Output of a DFT surrogate for real and hypothetical materials:

Calculations on BaSrP2O7 (Pnma) with ML-r²SCAN yield an isotopically pure average lattice thermal conductivity at room temperature (r2SCAN, BTE) of 1.15 W/m-K.
Calculations on Hf-Al-B-O glass (cation ratio Hf:Al:B = 76:14:10) with ML-r²SCAN with HSE06's shift (remark: a learned potential made the glass; this method failed a lab check) yield a predicted Tauc bandgap E$_g$ of 5.58 eV.
Calculations on the (103) surface of Zr2Zn (I4/mmm) with ML-r²SCAN yield a specific surface energy of 1.71 J/m^2.
With ML-r²SCAN, we obtain for BeGe4O9 (P2/c) an isotopically pure average lattice thermal conductivity at room temperature (r2SCAN, BTE) of 17.5 W/m-K.
Calculations on Y on Sn's site in SnGeTe2 (R3m) with ML-HSE (remark: further charges may be stable) yield a (+/0) CTL above the VBM of 0.26 eV.
Calculations on Fe-B-Si glass (31 at.% B and 17 at.% Si, balance Fe) with ML-r²SCAN (remark: a learned potential made the glass) yield a gravimetric density of 6.38 g/cc.
With ML-r²SCAN+U, we obtain for CuSr11O16 (P2/m) an effective hole mass of 6.0 mₑ.
With ML-r²SCAN+rVV10, we obtain for amorphous Nb93Ti7 oxide (remark: a learned potential made the glass) an elastic modulus of 67 GPa.
Calculations on monoclinic Ba$_2$SrTeO$_6$ (No. 12) (temperature: 300) with ML-r²SCAN yield an isotopically pure average lattice thermal conductivity at room temperature (r2SCAN, BTE) of 0.96 W/m-K.
With ML-r²SCAN, we obtain for glassy Co-Ni-Hf-Nb (37 at.% Ni, 15 at.% Hf and 7 at.% Nb, balance Co) (remark: a learned potential made the glass; the modulus is about 15% above a fully relaxed glass's) an elastic modulus of 137 GPa.
With ML-r²SCAN+rVV10, we obtain for 1L PdS$_2$ supported on Ca$_2$N a rigid work of separation of 2.25 J/m^2.
Calculations on the Hf (0001)/NaCl (100) interface with ML-r²SCAN+rVV10 (remark: this method failed a lab check) yield a work of separation of 0.49 J/m^2.